# Properties predicted by machine learning for materials that may not exist (not simulated directly)

formula & symmetry & functional & quasi-static Q$_{LSPR}$ (−ε$_{1}$/ε$_{2}$) at 633 nm \\
\hline
ScHfLaPt & F$\bar{4}$3m, No. 216 & ML-r2SCAN & 0.21 \\